Machine-learning estimates, not calculations

According to ML-DFT-HSE06, a substitutional Sc impurity at the Al site adjacent to a substitutional Zn impurity at the Al site (Sc<sub>Al</sub>–Zn<sub>Al</sub>) in alpha-aluminum oxide has a complex binding energy for neutral defects (positive if bound) of 0.2 eV. At the estimated DFT-HSE06 level, C at an interstitial site adjacent to Cu at an interstitial site (C<sub>i</sub>–Cu<sub>i</sub>) in monoclinic hafnia shows a complex binding energy for Fermi level at the host's own trapped hole's level (positive if bound) of -3.11 eV. At the ML-predicted DFT-HSE06 level, a substitutional Ag impurity at the C site adjacent to O at an interstitial site (Ag<sub>C</sub>–O<sub>i</sub>) in 4H-silicon carbide (P6<sub>3</sub>mc) shows a complex binding energy for neutral defects (positive if bound) of 1.47 eV. According to surrogate DFT-r2SCAN, Cr diffusing interstitially in β-gallium(III) oxide (2+ charge state) has a migration barrier of 0.73 eV. At the ML-estimated DFT-HSE06 level, Y on Zr's site next to interstitial Na in ZrSiO4 (I41/amd) shows a complex binding energy for Fermi level in the middle of the gap (positive if bound) of 0.44 eV. At the surrogate DFT-HSE06 level, a substitutional Mn impurity at the Al site adjacent to Mn at an interstitial site (Mn<sub>Al</sub>–Mn<sub>i</sub>) in AlN (aluminum nitride) (remark: shallow levels aren't counted) shows an acceptor ionization energy (-1/0) of 4.02 eV. According to ML-estimated DFT-HSE06, a substitutional Mg impurity at the Zr site adjacent to a native O interstitial (Mg<sub>Zr</sub>–O<sub>i</sub>) in monoclinic zirconium dioxide (P2<sub>1</sub>/c) (remark: shallow levels aren't counted) has a trap level E<sub>t</sub> − E<sub>v</sub> (-2/0) of 1.75 eV. At the ML-DFT-HSE06 level, a Te substitutional adjacent to vanadium at an interstitial site in Si (silicon) shows a complex binding energy for neutral defects (positive if bound) of 0.98 eV. At the surrogate DFT-HSE06 level, a substitutional K impurity at the Zr site adjacent to a substitutional Ti impurity at the Hf site (K<sub>Zr</sub>–Ti<sub>Hf</sub>) in ordered Hf<sub>0.5</sub>Zr<sub>0.5</sub>O<sub>2</sub> (Pc) (ordered alloy structure) shows a complex binding energy for K<sub>Zr</sub> (q = +1) + Ti<sub>Hf</sub> (q = 0) → (K<sub>Zr</sub>-Ti<sub>Hf</sub>) (q = +1) (positive if bound) of 0.84 eV. According to ML-estimated DFT-HSE06, a substitutional F impurity at the N site adjacent to a substitutional Mo impurity at the Ga site (F<sub>N</sub>–Mo<sub>Ga</sub>) in GaN (gallium(III) nitride) has a complex binding energy for F<sub>N</sub> (q = +2) + Mo<sub>Ga</sub> (q = 0) → (F<sub>N</sub>-Mo<sub>Ga</sub>) (q = +2) (positive if bound) of 0.48 eV. At the estimated DFT-HSE06 level, a substitutional P impurity at the O site adjacent to Be at an interstitial site (P<sub>O</sub>–Be<sub>i</sub>) in low quartz (silicon dioxide) shows a complex binding energy for P<sub>O</sub> (q = -1) + Be<sub>i</sub> (q = 0) → (P<sub>O</sub>-Be<sub>i</sub>) (q = -1) (positive if bound) of 0.75 eV.